Surrogate-model predictions for possibly hypothetical materials (not calculations):

formula  space group  system  functional  remark  result
InPt4Sr  F-43m  -  ML-r2SCAN  -  predicted band gap 0.0 eV
Fm-3m ScS(100)/Pnma ScAlO3(110) junction, coincidence cell 3  -  -  ML-r²SCAN+rVV10  this method failed a lab check  work of separation 1.2 J/m²
Ti-terminated 312 MAX-structured Ti3AlC2(0001) with a CuAu(101) overlayer  -  -  ML-r²SCAN+rVV10  this method failed a lab check  work of separation 4.2 J/m²
Bi2La5Sb2  Cmce  -  ML-r²SCAN+rVV10  -  predicted band gap 0.0 eV
VAl3Sr3Si2O14  P321  -  ML-r2SCAN  -  static permittivity 12
Ca2Co2Ni15  R-3m  -  ML-r2SCAN  -  plasma frequency 3.6 eV
AlP0.25As0.75/AlP heterostructure, strained to GaAs (001)  -  -  ML-HSE06 + spin-orbit coupling  this method failed a lab check  electron barrier from the first layer into the second -0.3 eV
Ca2TaMoO6  C2/m  -  ML-HSE06  -  electronic permittivity 4.9
Ta2Fe3O8  Cmce  Fe_Ta + Ta_Fe antisite pair, charge: 0  ML-r2SCAN  -  energy to exchange two nearby atoms 1.8 eV
V2NbTaSr2O12  P312  -  ML-r2SCAN  -  hole mass 3 m_e
Ti6Na2O13  C2/m  -  ML-r²SCANh  without LO-TO splitting  top optical phonon 949 cm-1
Mo2Ba6Gd3  Im-3m  -  ML-r2SCAN  -  shear modulus 10 GPa
glassy Ti0.35Y0.3La0.23Si0.12O1.73  -  -  ML-r2SCAN  a learned potential made the glass  formation energy -3.4 eV/atom
Zn3Rh4Hf  P4/mmm  -  ML-r2SCAN  -  energy of formation -0.7 eV/atom
Ga4ZnAs4S  R3m  neutral As vacancy defect, As-rich  ML-r²SCAN+rVV10  -  defect formation energy 3.5 eV
Ag9Ni27Mn8Te4  P4/mmm  -  ML-PBEsol  -  phonon-limited resistivity at 300 K 14 μΩ cm
SbInS2  Cmcm  -  ML-r²SCAN+rVV10  -  bulk modulus 39 GPa
La3Al2VO9  P-421m  -  ML-r²SCAN+U  -  mean electron mass 4 m_e
SrAs2F12  P21/m  -  ML-HSE06  -  electronic permittivity 2.0
Ga7Au4Mg3  Pnnm  -  ML-r2SCAN  -  phonon-limited resistivity at 300 K 22 μΩ cm
CuAu(101) on NaTaO3(001) (orthorhombic perovskite structure)  -  -  ML-r²SCAN+rVV10 with HSE06 band edges  -  electron barrier 0.4 eV
Zr8Ge2CN12  P21  -  ML-r2SCAN  -  energy of formation -1.4 eV/atom
AlCu5Pt2  Pbam  -  ML-r2SCAN  -  bulk modulus 185 GPa
P4/nmm BaHBr(001)/I-4 ZnGa2Te4(100) junction  -  -  ML-r²SCAN+rVV10  this method failed a lab check  work of separation 0.2 J/m²
I4/mmm TiAl3(001)/Fm-3m CaF2(111) junction  -  -  ML-r²SCAN+rVV10  this method failed a lab check  work of separation 0.6 J/m²
Zr  P6/mmm  Al in dilute solid solution  ML-r2SCAN  -  heat of solution from its element -0.8 eV
non-crystalline Fe0.5Co0.37Y0.13  -  -  ML-r2SCAN  a learned potential made the glass  formation energy 0.1 eV/atom
TaZr5O12(010) surface  C2/m  -  an ML model of the study of adsorption in HSE06+D4 (starting from r²SCAN's structures)  -  adsorption energy of O by HSE06+D4 -0.7 eV
ordered inverse spinel TiMg2O4  -  C-for-O substitution  an ML model of the study of a defect (r²SCAN, against HSE06's band edges)  further charges may be stable  defect's formation energy in mid-gap, under the growth that favours it 3.6 eV
glassy Hf0.53Ga0.36Al0.11O1.77  -  -  ML-r²SCAN with HSE06's shift  a learned potential made the glass; this method failed a lab check  predicted Tauc gap 5.1 eV
glassy Y0.52Si0.23Ti0.17Sr0.08O1.66  -  -  an ML model of a learned potential  -  density 4.4 g/cm³
C2/m CuAl(11-2) deposited on Pbca HfO2(010)  -  -  ML-r²SCAN+rVV10 with HSE06 band edges  this method failed a lab check  electron barrier 1.2 eV